Neural-network predictions for possibly hypothetical materials (not calculations):

When Sr-terminated SrHfO3 (010) with a Rh (001) overlayer is calculated with ML-r2SCAN+rVV10 with HSE06 band edges, the φ_Bn is 2.66 eV.